Surrogate-model predictions

## α-Al2O3, Sn on the Al sublattice paired with interstitial Cr at nearest-neighbour distance
surrogate HSE06 results
defect-pair binding energy for Sn_Al(+1) + Cr_i(+3) → Sn_Al–Cr_i(+4): -1.39 eV